Compound, Method, Remark, Electron barrier height [eV]
Im-3m Nb(100) on Fm-3m K2Se(110), ML-r2SCAN+rVV10 with HSE06 band edges, this method failed a lab check, 0.3
lanthanum monosulfide (100) (Fm3̄m)/silver bromide (100) (Fm3̄m) contact, ML-r2SCAN+rVV10 with HSE06 band edges, this method failed a lab check, -0.1
V₃Sn(110) (Pm3̄n)/hafnium silicate (101) (I4₁/amd) contact, ML-r2SCAN+rVV10 with HSE06 band edges, this method failed a lab check, 2.6
"titanium diantimonide (112) (I4/mcm)/BaAgP(112̄0) (P6₃/mmc) contact, lattice match 3", ML-r2SCAN+rVV10 with HSE06 band edges, this method failed a lab check, 0.3
titanium monoboride (001) (Pnma)/Ca₄Bi₂O(001) (I4/mmm) contact, ML-r2SCAN+rVV10 with HSE06 band edges, this method failed a lab check, 0.5
IrGe(001) (Pnma)/strontium yttrium oxide (001) (Pnma) contact, ML-r2SCAN+rVV10 with HSE06 band edges, this method failed a lab check, 1.9
hafnium(0001) (P6₃/mmc)/zinc sulfide (100) (F4̄3m) contact, ML-r2SCAN+rVV10 with HSE06 band edges, this method failed a lab check, 1.5
"Sc₅Ge₃(101̄0) (P6₃/mcm)/MgPSe₃(0001) (R3̄) contact, lattice match 2", ML-r2SCAN+rVV10 with HSE06 band edges, this method failed a lab check, 1.4
"yttrium disilicide (101̄0) (P6/mmm)/sodium lutetium sulfide (0001) (R3̄m) contact, lattice match 2", ML-r2SCAN+rVV10 with HSE06 band edges, this method failed a lab check, 2.7
"PrMg₂(111) (Fd3̄m)/tin dioxide (110) (P4₂/mnm) contact, lattice match 2", ML-r2SCAN+rVV10 with HSE06 band edges, this method failed a lab check; 4f levels left out, -0.7
PdCu₃(111) (Pm3̄m)/strontium carbonate (100) (Pnma) contact, ML-r2SCAN+rVV10 with HSE06 band edges, this method failed a lab check, 3.1
Nb₄AlC₃(0001) (P6₃/mmc)/Ag₂BaGeS₄(001) (I4̄2m) contact, ML-r2SCAN+rVV10 with HSE06 band edges, this method failed a lab check, 0.8
"niobium diselenide (0001) (P6₃/mmc)/germanium diselenide (010) (Ibam) contact, lattice match 2", ML-r2SCAN+rVV10 with HSE06 band edges, this method failed a lab check, 1.2
Fd-3m LuRh2(100) on R-3m MgAl2Se4(0001), ML-r2SCAN+rVV10 with HSE06 band edges, this method failed a lab check, 0.3
V₃S(100) (I4̄2m)/sodium magnesium fluoride (101) (Pnma) contact, ML-r2SCAN+rVV10 with HSE06 band edges, this method failed a lab check, 2.6
"yttrium disilicide (101̄0) (P6/mmm)/KNdTe₂(101̄1) (R3̄m) contact, lattice match 2", ML-r2SCAN+rVV10 with HSE06 band edges, this method failed a lab check; 4f levels left out, 0.7